# Output of a DFT surrogate for possibly hypothetical materials

* La2 Mn2 Ni15 [R-3m, rhombohedral]: ML-r2SCAN localised surface plasmon Q factor (−ε_1/ε_2) for 633 nm light 0.2